Estimated by a model fitted to DFT

formula  case  theory  remark  energy of the 0/-2 transition above the valence band top [eV]
polar orthorhombic HfO2  Lu on the Hf sublattice with In occupying one Hf site as its nearest neighbour  ML-HSE06  shallow levels aren't counted  1.07